Machine-learning estimates, not calculations

Task: estimate the ML-predicted r2SCAN+rVV10 result for ZnSiN₂(100) [Pna2₁] on top of Cu₃AsS₄(110) [Pmn2₁].
Answer: ideal work of separation 1.02 J m-2

Task: estimate the ML-predicted r2SCAN+rVV10 result for a Cu(001)/Sc₂O₃(110) stack (remark: this method failed a lab check: a work of adhesion's change between two substrates).
Answer: ideal work of separation 1.25 J m-2

Q: What does ML-predicted r2SCAN+rVV10 give for V(100) [Im-3m] on top of V₃Sb(100) [Pm-3n]?
A: The ideal work of separation is 4.44 J m-2.

Q: What does ML-predicted r2SCAN+rVV10 give for Im-3m Na(111) on P6/mmm LaCu2(10-11)?
A: The ideal work of separation is 0.9 J m-2.

Task: estimate the ML-predicted r2SCAN+rVV10 result for SiO₂(101) [P4₁2₁2] on top of Ba₂ZrO₄(001) [I4/mmm].
Answer: ideal work of separation 2.51 J m-2

Task: estimate the ML-predicted r2SCAN+rVV10 result for TiSb₂(110) [I4/mcm] on top of LaPt₂(111) [Fd-3m].
Answer: ideal work of separation 2.9 J m-2

Q: What does ML-predicted r2SCAN+rVV10 give for LuNiSb(110) [F-43m] on top of AlSb(110) [F-43m]?
A: The ideal work of separation is 2 J m-2.

Task: estimate the ML-predicted r2SCAN+rVV10 result for MnPt(101) [P4/mmm] on top of Zn₂PN₃(100) [Cmc2₁] (remark: this method failed a lab check: work of separation).
Answer: ideal work of separation 1.73 J m-2

Q: What does ML-predicted r2SCAN+rVV10 give for an Au(111)/SrMoO₃(110) stack (remark: this method has passed no lab check, and failed one on pairs that react)?
A: The ideal work of separation is 1.25 J m-2.

Task: estimate the ML-predicted r2SCAN+rVV10 result for Pt₂Ge₃(100) [Pnma] on top of NaYS₂(10-11) [R-3m] (remark: this method failed a lab check: work of separation).
Answer: ideal work of separation 1.11 J m-2

Task: estimate the ML-predicted r2SCAN+rVV10 result for Ti(0001) [P6₃/mmc] on top of Li(111) [Im-3m].
Answer: ideal work of separation 1.9 J m-2

Q: What does ML-predicted r2SCAN+rVV10 give for MoB₂(10-14) [R-3m] on top of PtCoO₂(0001) [R-3m]?
A: The ideal work of separation is 5.18 J m-2.

Q: What does ML-predicted r2SCAN+rVV10 give for Fm-3m Ag(110) on Pm-3m FeCo(110)?
A: The ideal work of separation is 2.81 J m-2.

Q: What does ML-predicted r2SCAN+rVV10 give for R-3m As(0001) on Cmcm BaPdS2(110) (remark: this method failed a lab check: work of separation)?
A: The ideal work of separation is 0.36 J m-2.

Task: estimate the ML-predicted r2SCAN+rVV10 result for Ca₃BiN(110) [Pm-3m] on top of KMgH₃(110) [Pm-3m].
Answer: ideal work of separation 0.67 J m-2

Q: What does ML-predicted r2SCAN+rVV10 give for RuAl₂(111) [Fddd] on top of CaCO₃(0001) [R-3c]?
A: The ideal work of separation is 0.83 J m-2.

Task: estimate the ML-predicted r2SCAN+rVV10 result for LiTl(100) [Pm-3m] on top of CdSnAs₂(110) [I-42d] (remark: this method failed a lab check: work of separation).
Answer: ideal work of separation 1.24 J m-2

Task: estimate the ML-predicted r2SCAN+rVV10 result for Fm-3m Al(111) on P63/mmc Hf(10-11).
Answer: ideal work of separation 3.14 J m-2

Q: What does ML-predicted r2SCAN+rVV10 give for an Y(0001)/LaAlO₃(11−20) stack (remark: this method failed a lab check: a work of adhesion's change between two substrates)?
A: The ideal work of separation is 2.33 J m-2.

Task: estimate the ML-predicted r2SCAN+rVV10 result for NiSb₂(010) [Pnnm] on top of ZrRu(100) [Pm-3m].
Answer: ideal work of separation 2.98 J m-2

Q: What does ML-predicted r2SCAN+rVV10 give for MoN(10-11) [P6₃mc] on top of WC(10-11) [P-6m2]?
A: The ideal work of separation is 6.11 J m-2.

Task: estimate the ML-predicted r2SCAN+rVV10 result for Cmcm YSi(001) on Fm-3m LiBr(100) (remark: this method failed a lab check: work of separation).
Answer: ideal work of separation 0.55 J m-2

Task: estimate the ML-predicted r2SCAN+rVV10 result for CuI(110) [F-43m] on top of Ba₂CaWO₆(110) [I4/m].
Answer: ideal work of separation 0.55 J m-2

Q: What does ML-predicted r2SCAN+rVV10 give for BaAg₂(011) [Imma] on top of SrHg(110) [Pm-3m]?
A: The ideal work of separation is 1.08 J m-2.

Q: What does ML-predicted r2SCAN+rVV10 give for SrPd₅(10-10) [P6/mmm] on top of SrS(100) [Fm-3m] (remark: this method failed a lab check: work of separation)?
A: The ideal work of separation is 1.31 J m-2.

Q: What does ML-predicted r2SCAN+rVV10 give for P63/mmc Zr(10-10) on P63mc ZnO(10-10) (remark: this method failed a lab check: work of separation)?
A: The ideal work of separation is 3.51 J m-2.

Q: What does ML-predicted r2SCAN+rVV10 give for a Pd(001)/Nb-ended Nb₂AlC(0001) stack (remark: this method has passed no lab check, and failed one on pairs that react)?
A: The ideal work of separation is 5.7 J m-2.

Task: estimate the ML-predicted r2SCAN+rVV10 result for an In(101)/BaO(110) stack (remark: this method failed a lab check: a work of adhesion's change between two substrates).
Answer: ideal work of separation 1.05 J m-2

Task: estimate the ML-predicted r2SCAN+rVV10 result for CoSi₂(110) [Fm-3m] on top of KErTe₂(10-14) [R-3m] (remark: this method failed a lab check: work of separation).
Answer: ideal work of separation 0.95 J m-2

Task: estimate the ML-predicted r2SCAN+rVV10 result for P6/mmm ZrB2(11-20) on R-3m Bi2Se3(0001) (remark: this method failed a lab check: work of separation).
Answer: ideal work of separation 1.51 J m-2

Q: What does ML-predicted r2SCAN+rVV10 give for HfSi(110) [Pnma] on top of Hf₅Si₃(10-10) [P6₃/mcm]?
A: The ideal work of separation is 4.14 J m-2.

Q: What does ML-predicted r2SCAN+rVV10 give for ZrRh₃(100) [Pm-3m] on top of IrO₂(101) [P4₂/mnm]?
A: The ideal work of separation is 4.34 J m-2.